Approximate values from a learned model for known or invented materials (not calculations):

ML-HSE run on BaDy2S4 [Pnma] (remark: 4f levels left out) finished: estimated energy band gap = 2.62 eV
ML-HSE run on triclinic MgO6H12I8 [P-1] finished: estimated energy band gap = 1.83 eV
ML-HSE run on rhombohedral LiBeTiF7 [R3] finished: estimated energy band gap = 6.97 eV
ML-HSE run on orthorhombic CdZn2TeSe2 [Imm2] finished: estimated energy band gap = 1.88 eV
ML-HSE run on rhombohedral Ru3W3S16 [R-3] finished: estimated energy band gap = 1.38 eV
ML-HSE run on monoclinic CaH2F4 [Cc] finished: estimated energy band gap = 9.90 eV
ML-HSE run on Eu2Cu2BiMo9As13 [Cmcm] finished: estimated energy band gap = 0.00 eV
ML-HSE run on orthorhombic Ag47BiS24 [Amm2] finished: estimated energy band gap = 1.30 eV
ML-HSE run on cubic Sn3Nb4O16 [I-43m] finished: estimated energy band gap = 4.63 eV
ML-HSE run on triclinic Cu7HfW3O16(CO4) [P1] finished: estimated energy band gap = 3.16 eV
ML-HSE run on monoclinic NaCo2Ga3O6 [C2/m] finished: estimated energy band gap = 2.97 eV
ML-HSE run on trigonal LiAl3Ag2Te4Se2 [P-3m1] finished: estimated energy band gap = 1.56 eV
ML-HSE run on FeVO2(OH)2 [Pm] finished: estimated energy band gap = 2.33 eV
ML-GW (G0W0@r²SCAN) run on Ag2In2TeS3 [C2] finished: estimated energy band gap = 1.31 eV
ML-HSE run on rhombohedral V3InTeSe8 [R-3m] finished: estimated energy band gap = 0.00 eV
ML-HSE run on monoclinic Ag2ZnIn2Se5 [Cm] finished: estimated energy band gap = 0.73 eV